Machine-learning estimates, not calculations

formula, symmetry, case, theory, remark, result
hexagonal La2O3, P-3m1, nitrogen-for-oxygen substitution neighboring an interstitial vanadium atom, surrogate HSE06, -, E_bind for neutral pair from neutral constituents (energy cost of separating the pair) 2.57 eV
θ-Al2O3, C2/m, "diffusion of the C_Al-Va_Al complex, q=-2", estimated r2SCAN, -, migration barrier 3.35 eV
3C-SiC, F-43m, Au on Si's site next to Si on C's site, surrogate HSE06, shallow levels aren't counted, (2+/3+) triple donor level above the valence band 0.08 eV
wurtzite GaN, -, barium–copper defect pair (Ba_Ga–Cu_Ga), surrogate HSE06, -, E_bind for Ba_Ga^{0} + Cu_Ga^{-} ⇌ (Ba_Ga-Cu_Ga)^{-} (energy cost of separating the pair) 0.76 eV
zinc-blende InP, F-43m, Ga on P's site next to interstitial F, ML-estimated HSE06, shallow levels aren't counted, (2-/-) double acceptor level below the conduction band 0.05 eV
garnet Al5Y3O12, Ia-3d, "As_i diffusion, q=-1", surrogate r2SCAN, -, migration barrier 0.7 eV
monoclinic Ga2O3, -, sulfur–tungsten defect pair (S_O–W_Ga), ML-estimated HSE06, -, E_bind for EF = Ev + Eg/2 (energy cost of separating the pair) -0.17 eV
diamond cubic Si, Fd-3m, iron–silicon defect pair (Fe_i–Si_i), estimated HSE06, shallow levels aren't counted, (-/0) acceptor level above the valence band 1.1 eV
Si2N2O, Cmc21, F on O's site next to W on Si's site, ML-predicted HSE06, -, E_bind for F_O^{-} + W_Si^{0} ⇌ (F_O-W_Si)^{-} (energy cost of separating the pair) 1.26 eV
monoclinic HfO2, P21/c, Ag on Hf's site next to Li on Hf's site, ML-HSE06, shallow levels aren't counted, (6-/5-) transition level above the valence band 2.9 eV
wurtzite ZnO, P63mc, tantalum–zirconium defect pair (Ta_Zn–Zr_Zn), ML-HSE06, shallow levels aren't counted, (4+/5+) transition level above the valence band 1.22 eV
bixbyite In2O3, Ia-3, aluminum–silicon defect pair (Al_In–Si_O), ML-predicted HSE06, -, E_bind for Al_In^{0} + Si_O^{2+} ⇌ (Al_In-Si_O)^{2+} (energy cost of separating the pair) 1.2 eV